Estimated by a model fitted to DFT

monoclinic HfO2 (P21/c), Li on Hf's site next to interstitial Fe / estimated HSE06 / complex binding energy for Li_Hf′′′ + Fe_i^{•} ⇌ (Li_Hf–Fe_i)′′ (positive if bound): 1.86 eV